Surrogate-model predictions

{"compound": "4H-SiC", "system": "O-Sc pair (O_C–Sc_Si)", "method": "ML-predicted DFT-HSE06", "remark": "shallow levels aren't counted", "(1−/0) CTL above the VBM [eV]": 2.76}
{"compound": "HfO2", "space_group": "#29", "system": "Ag-C pair (Ag_Hf–C_Hf)", "method": "surrogate DFT-HSE06", "remark": "shallow levels aren't counted", "(8−/7−) CTL above the VBM [eV]": 6.03}